Predictions of a model fitted to DFT (not calculations)

Calculations on amorphous SiO2/HfO2 with an oxide layer of 75% Ce and 25% Ge with ML-r2SCAN (remark: a learned potential made the glass; this method failed a lab check; the HfO2 is largely crystalline) yield a ΔVth of -0.467 V.
Calculations on an amorphous SiO₂/HfO₂ stack with an oxide layer whose cations are 75% yttrium and 25% germanium with ML-r2SCAN (remark: a learned potential made the glass; this method failed a lab check; the HfO2 is largely crystalline) yield a ΔVth of -0.306 V.
With ML-r2SCAN, we obtain for an amorphous SiO₂/HfO₂ stack with an oxide layer whose cations are 75% indium and 25% yttrium (remark: a learned potential made the glass; this method failed a lab check; the HfO2 is largely crystalline) a ΔVth of -0.210 V.
With ML-r2SCAN, we obtain for an amorphous SiO₂/HfO₂ stack with an oxide layer whose cations are 75% dysprosium and 25% yttrium (remark: a learned potential made the glass; this method failed a lab check; the HfO2 is largely crystalline) a ΔVth of -0.388 V.
Calculations on an amorphous SiO₂/HfO₂ stack with an oxide layer whose cations are 75% sodium and 25% silver with ML-r2SCAN (remark: a learned potential made the glass; this method failed a lab check; the HfO2 is largely crystalline) yield a ΔVth of -1.539 V.
With ML-r2SCAN, we obtain for a-SiO₂/ScO_x/a-HfO₂ (remark: a learned potential made the glass; this method failed a lab check; the HfO2 is largely crystalline) a ΔVth of -0.118 V.
With ML-r2SCAN, we obtain for an amorphous SiO₂/HfO₂ stack with an oxide layer whose cations are 75% technetium and 25% indium (remark: a learned potential made the glass; this method failed a lab check; the HfO2 is largely crystalline) a ΔVth of -0.183 V.
Calculations on the a-SiO₂/a-HfO₂ interface with B–Ca oxide interlayer (cation ratio 50:50, total cation dose 10.9×10¹⁴ cm⁻²) with ML-r2SCAN (remark: a learned potential made the glass; this method failed a lab check; the HfO2 is largely crystalline) yield a ΔVth of -0.605 V.
Calculations on an amorphous SiO₂/HfO₂ stack with an oxide layer whose cations are 50% niobium and 50% phosphorus with ML-r2SCAN (remark: a learned potential made the glass; this method failed a lab check; the HfO2 is largely crystalline) yield a ΔVth of -0.383 V.
Calculations on an amorphous SiO₂/HfO₂ stack with an oxide layer whose cations are 50% aluminum and 50% scandium with ML-r2SCAN (remark: a learned potential made the glass; this method failed a lab check; the HfO2 is largely crystalline) yield a ΔVth of -0.018 V.
Calculations on an amorphous SiO₂/HfO₂ stack with an oxide layer whose cations are 75% scandium and 25% vanadium with ML-r2SCAN (remark: a learned potential made the glass; this method failed a lab check; the HfO2 is largely crystalline) yield a ΔVth of -0.151 V.
Calculations on an amorphous SiO₂/HfO₂ stack with an oxide layer whose cations are 50% gadolinium and 50% holmium with ML-r2SCAN (remark: a learned potential made the glass; this method failed a lab check; the HfO2 is largely crystalline) yield a ΔVth of -0.389 V.